ML-HSE06 predicts that monoclinic NpPaAc₂N₆ (P2₁/c) has an estimated bandgap energy of 1.93 eV.
ML-G0W0 with spin-orbit coupling gives rhombohedral RhHo₃O₆ (R3̄) (remark: 4f levels left out) an estimated bandgap energy of 3.80 eV.
ML-HSE06 predicts that trigonal Mn₃PoCl₇ (P3m1) has an estimated bandgap energy of 2.99 eV.
ML-HSE06 predicts that triclinic PuPbAg₂I₈ (P1̄) has an estimated bandgap energy of 0.57 eV.
ML-HSE06 predicts that trigonal InMnSBr (P3m1) has an estimated bandgap energy of 2.23 eV.
ML-HSE06 gives tetragonal Pb₄CaSe₅ (P4/nmm) an estimated bandgap energy of 0.99 eV.
ML-HSE06 predicts that rhombohedral Bi₂Ca₆AsP (R3c) has an estimated bandgap energy of 1.50 eV.
ML-GW (G0W0@r²SCAN) gives Hg2GeSiP4 (I-4) an estimated bandgap energy of 1.35 eV.
ML-HSE06 gives tetragonal TcCr₂O₆ (P4₂/mnm) an estimated bandgap energy of 0.97 eV.
ML-HSE06 predicts that orthorhombic AlBaMgF₇ (Cmce) has an estimated bandgap energy of 9.51 eV.
ML-HSE06 gives CdGa7S7PbSb16 (C2) an estimated bandgap energy of 0.08 eV.
ML-HSE06 predicts that tetragonal Ga₂AsS₄ (P4/nnc) has an estimated bandgap energy of 3.00 eV.
ML-HSE06 predicts that monoclinic C₁₅H₁₈NOAs (P2₁) has an estimated bandgap energy of 4.39 eV.
ML-HSE06 predicts that rhombohedral Bi₄FeScO₁₂ (R3̄) has an estimated bandgap energy of 0.04 eV.
ML-HSE06 predicts that cubic KSr₂As (Fm3̄m) has an estimated bandgap energy of 0.00 eV.
ML-HSE06 with spin-orbit coupling predicts that Ac2O3 (P-3m1) has an estimated bandgap energy of 4.81 eV.
ML-HSE06 predicts that orthorhombic Li₃B₃O₄(OH)₄·2H₂O (Cmc2₁) has an estimated bandgap energy of 7.29 eV.
ML-HSE06 gives Cu2MgGeO4 (P-4m2) an estimated bandgap energy of 1.66 eV.
ML-HSE06 predicts that cubic RuLiFr₂F₆ (Fm3̄m) has an estimated bandgap energy of 2.65 eV.
ML-HSE06 gives triclinic TaCuTe₄ (P1̄) an estimated bandgap energy of 0.00 eV.
ML-HSE06 predicts that monoclinic C₅H₁₃ClN₂O₂ (P2₁) has an estimated bandgap energy of 6.73 eV.
ML-HSE06 predicts that SrSbTeO6 (P-31c) has an estimated bandgap energy of 0.04 eV.
ML-HSE06 predicts that Na3ScBr6 (P21/c) has an estimated bandgap energy of 4.63 eV.
ML-HSE06 predicts that monoclinic Y₆La₅Ca₃Te₁₄ (P2) has an estimated bandgap energy of 0.00 eV.
ML-HSE06 predicts that triclinic TaCaBO₅ (P1̄) has an estimated bandgap energy of 5.30 eV.
ML-HSE06 predicts that trigonal SnZr₆BaGe₃O₂₁ (P3₂21) has an estimated bandgap energy of 5.59 eV.
ML-HSE06 predicts that triclinic Ag₆Tl₅LiFr₂S₁₂ (P1̄) has an estimated bandgap energy of 1.16 eV.
ML-HSE06 predicts that Ba3IrO5 (P4/ncc) has an estimated bandgap energy of 1.73 eV.
ML-HSE06 predicts that cubic RuVPtSi (F4̄3m) has an estimated bandgap energy of 0.00 eV.
ML-HSE06 predicts that SrGaNbO5 (C2/c) has an estimated bandgap energy of 4.63 eV.
ML-HSE06 predicts that Al2TlGaIr2O8 (C2/m) has an estimated bandgap energy of 2.24 eV.
ML-HSE06 gives trigonal SnCd₂SrKAs₄ (P3̄m1) an estimated bandgap energy of 0.00 eV.